Estimates for ideal, clean interfaces

ML-estimated r2SCAN+rVV10 gives a film of YGe(001) on monoclinic MoO2(10-1) a work of separation of 1.85 J/m².

ML-estimated r2SCAN+rVV10 gives a film of SrTl(110) on AgGaS2(101) (remark: this method failed a lab check: work of separation) a work of separation of 1.44 J/m².

ML-estimated r2SCAN+rVV10 predicts that a film of NiSb(10-10) on Co2FeAl(111) has a work of separation of 2.86 J/m².

ML-estimated r2SCAN+rVV10 gives a film of Cr2AlC(10-10) on LaGa2(10-12) a work of separation of 2 J/m².

ML-estimated r2SCAN+rVV10 predicts that Fm-3m CsF(100) on F-43m BP(110) has a work of separation of 0.33 J/m².

ML-estimated r2SCAN+rVV10 predicts that a film of LaRhO3(001) on orthorhombic BaTiO3(010) has a work of separation of 2.93 J/m².

ML-estimated r2SCAN+rVV10 predicts that a film of Fe(110) on Ta5B6(010) has a work of separation of 6.58 J/m².

ML-estimated r2SCAN+rVV10 predicts that a film of HgCdTe2(001) [zincblende (100)] on cubic GeTe(100) has a work of separation of 0.29 J/m².

ML-estimated r2SCAN+rVV10 gives a film of NbB2(0001) on NaInS2(10-14) (remark: this method failed a lab check: work of separation) a work of separation of 2.46 J/m².

ML-estimated r2SCAN+rVV10 gives a film of Zr2Ni(101) on TiGe2(010) a work of separation of 3.09 J/m².

ML-estimated r2SCAN+rVV10 predicts that a film of Ga(111) on Mo3Ga(110) has a work of separation of 4.44 J/m².

ML-estimated r2SCAN+rVV10 predicts that P213 RuSi(100) on F-43m BN(110) has a work of separation of 1.36 J/m².

ML-estimated r2SCAN+rVV10 predicts that a film of YbPd(111) on TiAl(110) has a work of separation of 3.09 J/m².

ML-estimated r2SCAN+rVV10 gives a film of Cs(111) on YNi2(111) a work of separation of 0.79 J/m².

ML-estimated r2SCAN+rVV10 predicts that a film of ScS(100) on MgCu2(100) has a work of separation of 1.3 J/m².

ML-estimated r2SCAN+rVV10 gives a film of Fe2B(001) on V3Sb(100) a work of separation of 4.95 J/m².